Surrogate-model predictions

4H-SiC, Pt_C-F_i pair
functional: ML-estimated HSE06
defect-pair binding energy for Pt_C(+2) + F_i(-1) → Pt_C–F_i(+1): 1.99 eV

alpha-Ge, nearest-neighbor pair of a Ni interstitial and interstitial Cl
functional: estimated HSE06
remark: shallow levels aren't counted
(+1/0) level measured from the valence band maximum: 0.61 eV

beta-Ga2O3 (space group C2/m), one H atom in an interstitial position with a single Sr atom replacing Ga as its nearest neighbour
functional: ML-estimated HSE06
remark: shallow levels aren't counted
+1/0 level below the conduction band minimum: 3.57 eV

HfO2 (space group Pca21), Ti at a site normally held by Hf as a nearest neighbour of the Ag-on-Hf substitution
functional: ML-predicted HSE06
energy gain upon Ag_Hf(+1) + Ti_Hf(0) → Ag_Hf–Ti_Hf(+1): 0.38 eV

alpha-quartz SiO2 (space group P3221), Se occupying one O site adjacent to a single Al atom replacing Si
functional: ML-estimated HSE06
remark: shallow levels aren't counted
ε(0/-1) − E_V: 3.23 eV

monoclinic ZrO2, nearest-neighbor pair of substitutional sulfur on the oxygen sublattice and hafnium substituting for zirconium
functional: estimated HSE06
binding energy (positive if they attract) (Hf_Zr(0) + S_O(+4) → Hf_Zr–S_O(+4)): -0.01 eV

α-Al2O3, Cl_O-Re_Al pair
functional: ML-HSE06
charge-conserving binding energy for Cl_O(+1) + Re_Al(-2) + e⁻ → Cl_O–Re_Al(-2): 2.25 eV

2H-WSe2 (space group P63/mmc), Mg substituting for W adjacent to Ca substituting for W
functional: ML-estimated HSE06
remark: shallow levels aren't counted
0/-1 transition level relative to the CBM (downward): 0.85 eV

zinc-blende ZnS, La on Zn's site next to Y on Zn's site
functional: estimated HSE06
charge-neutral pair binding energy: 0.76 eV

wurtzite GaN, vacancy on the N site paired with a Ga_i interstitial
functional: ML-predicted HSE06
binding energy of the pair in charge state +2: 2.1 eV

zinc-blende GaAs, Sc substituting for Ga next to an interstitial Cu atom
functional: ML-predicted HSE06
remark: shallow levels aren't counted
+1/-1 thermodynamic level (from VBM): 1.33 eV

3C-GaP, one Li atom in an interstitial position next to substitutional O on the P site
functional: surrogate HSE06
Fermi-level-dependent binding energy at mid-gap: 0.41 eV